Crystal; Theory; Remark; Separation work [J m⁻²]
HfSiO4 (110) (I41/amd) deposited on Ga2AsP (100) (P-4m2) [zincblende (110)]; ML-r2SCAN+rVV10; this method failed a lab check; 0.61
Ti6Ge5 (110) (Ibam) deposited on NbN (100) (Fm-3m); ML-r2SCAN+rVV10; this method failed a lab check; 2.38
P63/mmc Ta2GaC(0001) on Cmc21 MoP2(111), fit 2; ML-r2SCAN+rVV10; this method failed a lab check; 4.33
RbI (110) (Fm-3m) deposited on Y2O3 (110) (Ia-3); ML-r2SCAN+rVV10; this method failed a lab check; 0.44
Ag2F (01-11) (P-3m1) deposited on MoTe2 (001) (P21/m); ML-r2SCAN+rVV10; this method failed a lab check; 0.67
P63/mmc AgAlO2(10-10) on Pnnm CuSe2(010); ML-r2SCAN+rVV10; this method failed a lab check; 0.50
MoP (0001) (P-6m2) deposited on LaRh (010) (Cmcm); ML-r2SCAN+rVV10; this method failed a lab check; 3.00
MgO (100) (Fm-3m) deposited on SrNiF6 (11-20) (R-3m); ML-r2SCAN+rVV10; this method failed a lab check; 0.82
MgO (100) (Fm-3m) deposited on CuInS2 (110) (I-42d), fit 2; ML-r2SCAN+rVV10; this method failed a lab check; 0.45
KGa3 (110) (I-4m2) deposited on GaAs (111)B (F-43m); ML-r2SCAN+rVV10; this method failed a lab check; 1.32
P63/mmc Hf2S(0001) on Fm-3m NiSi2(111); ML-r2SCAN+rVV10; this method failed a lab check; 3.73
Pm-3m MgPd(110) on Fm-3m Cu(110), fit 2; ML-r2SCAN+rVV10; this method failed a lab check; 2.74
SrGd2O4 (100) (Pnma) deposited on InS (010) (Pnnm); ML-r2SCAN+rVV10; this method failed a lab check; 0.83
Cmcm CaAg(010) on P4/nmm SnO(001); ML-r2SCAN+rVV10; this method failed a lab check; 0.65
VN (100) (Fm-3m) deposited on CsAgO (110) (I4/m); ML-r2SCAN+rVV10; this method failed a lab check; 0.55
Pna21 MgGeN2(010) on Pm-3m LaAlO3(100); ML-r2SCAN+rVV10; this method failed a lab check; 2.62
Pd2B (110) (Pnnm) deposited on Ti (10-10) (P63/mmc); ML-r2SCAN+rVV10; this method failed a lab check; 4.39
I4/m Ti5Te4(110) on Cmce P(010); ML-r2SCAN+rVV10; this method failed a lab check; 0.45
Zr5Ge3 (10-11) (P63/mcm) deposited on MgSb2O6 (101) (P42/mnm); ML-r2SCAN+rVV10; this method failed a lab check; 4.38
P4/mmm FePt(100) on P-4m2 AlInAs2(100) [zincblende (110)]; ML-r2SCAN+rVV10; this method failed a lab check; 2.63
Fm-3m Au(111) on Cmc21 K2S3(010); ML-r2SCAN+rVV10; this method failed a lab check; 0.75
TiAl (101) (P4/mmm) deposited on AgAlTe2 (110) (I-42d); ML-r2SCAN+rVV10; this method failed a lab check; 1.51
Ta3Al2C (100) (P4132) deposited on YOF (01-12) (R-3m); ML-r2SCAN+rVV10; this method failed a lab check; 1.29
PaN (100) (Fm-3m) deposited on MgMoN2 (10-12) (P63/mmc); ML-r2SCAN+rVV10; this method failed a lab check; 2.91